Estimated by a model fitted to DFT

Cu3Au(110) grown on TiO2(112) (I41/amd) by ML-predicted r2SCAN+rVV10 (remark: this method failed a lab check: work of separation) → ideal work of separation 0.87 J/m²
LaRh(010) grown on NbC(100) by ML-predicted r2SCAN+rVV10 → ideal work of separation 1.67 J/m²